Estimated by a model fitted to DFT

| Formula | Space group | System | Theory | Result |
|---|---|---|---|---|
| zinc-blende SiGe | - | cobalt interstitial defect complexed with aluminum at the silicon position (Co(i)–Al(Si)), an ordered alloy | estimated HSE06 | pairing energy ((Al(Si)-Co(i))^0 formed from Al(Si)^- + Co(i)^+, positive if bound) 0.45 eV |
| Si-I | - | substitutional tellurium dopant complexed with a substitutional fluorine dopant (Te(Si)–F(Si)) | estimated HSE06 | pairing energy (neutral pair from neutral constituents, positive if bound) 2.67 eV |
| zinc-blende GaP | F-43m, No. 216 | carbon interstitial defect complexed with iron at the gallium position (C(i)–Fe(Ga)) | ML-predicted HSE06 | pairing energy ((Fe(Ga)-C(i))^2- formed from Fe(Ga)^- + C(i)^-, positive if bound) 0.26 eV |
| 3C-SiC | F-43m | In on C's site next to interstitial C | ML-estimated HSE06 | pairing energy ((In(C)-C(i))^+ formed from In(C)^0 + C(i)^+, positive if bound) 2.17 eV |
| alpha-Al2O3 | - | carbon interstitial defect complexed with titanium at the aluminum position (C(i)–Ti(Al)) | ML-HSE06 | pairing energy (neutral pair from neutral constituents, positive if bound) 1.19 eV |
| monoclinic InGaZnO4 | P2/m, No. 10 | zinc monovacancy complexed with lanthanum at the zinc position (V(Zn)–La(Zn)), an ordered alloy | estimated HSE06 | pairing energy (neutral pair from neutral constituents, positive if bound) 2.75 eV |
| zircon (ZrSiO4) | - | oxygen on the silicon site complexed with carbon at the oxygen position (O(Si)–C(O)) | ML-predicted HSE06 | pairing energy ((C(O)-O(Si))^3- formed from C(O)^2- + O(Si)^-, positive if bound) 1.44 eV |
| wurtzite AlN | P6_3mc, No. 186 | molybdenum at the aluminum position complexed with lanthanum at the aluminum position (Mo(Al)–La(Al)) | ML-estimated HSE06 | pairing energy ((La(Al)-Mo(Al))^0 formed from La(Al)^0 + Mo(Al)^0, positive if bound) 0.3 eV |
| monoclinic HfO2 | P2_1/c, No. 14 | sodium interstitial defect complexed with carbon at the oxygen position (Na(i)–C(O)) | ML-estimated HSE06 | pairing energy ((C(O)-Na(i))^2+ formed from C(O)^+ + Na(i)^+, positive if bound) 0 eV |
| HfSiO4 | I41/amd | Al on Si's site next to Mo on Hf's site | ML-predicted HSE06 | pairing energy ((Al(Si)-Mo(Hf))^4- formed from Al(Si)^- + Mo(Hf)^3-, positive if bound) -1.04 eV |
| BN | F-43m | Al on B's site next to Zr on B's site | ML-predicted HSE06 | pairing energy (neutral pair from neutral constituents, positive if bound) 0.2 eV |
| α-quartz SiO2 | - | chromium interstitial defect complexed with germanium at the silicon position (Cr(i)–Ge(Si)) | ML-HSE06 | pairing energy (neutral pair from neutral constituents, positive if bound) 0.92 eV |